Estimated by a model fitted to DFT

bulk hexagonal BN, nearest-neighbour configuration of the Re_B substitutional defect and one Sb atom in place of a host B atom; ML-HSE06; binding energy (positive if they attract) (Fermi level at mid-gap): 0.91 eV